Surrogate-model predictions

* Zr₃Te(110) (I4̄) deposited on Ni₃Si(110) (Pm3̄m): estimated r²SCAN+rVV10 work per unit area to separate the interface into two free surfaces 5 J/m^2
* I4/mcm Hf2Si(001) on I41/amd YSi2(001): estimated r²SCAN+rVV10 work per unit area to separate the interface into two free surfaces 4 J/m^2
* La(0001) (P6₃/mmc) deposited on Ta₂Se₃(101̄) (P2₁/m): estimated r²SCAN+rVV10 work per unit area to separate the interface into two free surfaces 1.7 J/m^2
* Rh(111) on a wurtzite-structured AlN(101̄0) substrate: estimated r²SCAN+rVV10 (remark: this method failed its lab check) reversible work per unit area to separate the interface into two free surfaces 2.9 J/m^2
* Nb₅Si₃(101) (I4/mcm) deposited on TaSb₂(001) (C2/m): estimated r²SCAN+rVV10 work per unit area to separate the interface into two free surfaces 3.9 J/m^2
* PrCd(110) (Pm3̄m) deposited on Pd(111) (Fm3̄m): estimated r²SCAN+rVV10 work per unit area to separate the interface into two free surfaces 3.8 J/m^2
* Sn(101) (I4₁/amd) deposited on TiCoSb(110) (F4̄3m): estimated r²SCAN+rVV10 (remark: this method failed a lab check: work of separation) work per unit area to separate the interface into two free surfaces 1.8 J/m^2
* Bi₂Ru₂O₇(111) (Fd3̄m) deposited on BiOF(001) (P4/nmm): estimated r²SCAN+rVV10 (remark: this method failed a lab check: work of separation) work per unit area to separate the interface into two free surfaces 0.7 J/m^2